# Values estimated by a neural network for real and hypothetical materials (not simulated directly)

Crystal  Space group  Case  Method  Remark  Result
triclinic Ni3ZnAs4F28  #2  zinc vacancy diffusion, ion charge: 2, path: the easiest  ML-r2SCAN on a learned potential's paths  -  migration energy 1.65 eV
BaRu on amorphous ZrO2  -  -  ML-DFT (r2SCAN)  a learned potential made the glass; this method failed a lab check  effective gate work function φ_m,eff 3.55 eV
crystalline NbTaN2/HfO2 stack, with 2 O/nm² at the interface  -  -  ML-DFT (r2SCAN)  a learned potential made the glass; this method failed a lab check  effective gate work function φ_m,eff 4.19 eV
Pb4PtSb3O14  R-3m  -  ML-DFT (r2SCAN)  -  predicted band gap 0.00 eV
RaSr4Li3I3Br10  P-1  -  ML-hybrid DFT (HSE06)  -  predicted band gap 5.24 eV
P63/mmc MoS2(0001) on I41/amd WB(001)  -  -  ML-r2SCAN+rVV10  this method failed a lab check  interface separation energy 0.79 J m⁻²
tetragonal PtAgTi8Mg2  #139  -  ML-DFT (r2SCAN)  -  bulk modulus B 106 GPa
GaPO4(0001)/MgSe(100) interface  -  -  ML-r2SCAN+rVV10  this method failed a lab check  interface separation energy 1.35 J m⁻²
monoclinic ReFe3C4O12  #5  -  ML-r2SCAN+U  -  electron effective mass 13.3 m₀
SrZr0.75Ti0.25O3/LaAl0.5Sc0.5O3 heterojunction grown on Ba0.5Pb0.5Sn0.5Ti0.5O3(001)  -  -  an ML model of a dielectric-dependent hybrid with spin–orbit coupling  this method failed a lab check  conduction band step from SrZr0.75Ti0.25O3 to LaAl0.5Sc0.5O3 1.67 eV
triclinic B46H26At6  #2  -  ML-r2SCAN+rVV10  -  effective hole mass 4.4 m₀
KTlCaBr4  I4mm  -  ML-r2SCAN+rVV10  -  effective hole mass 2.56 m₀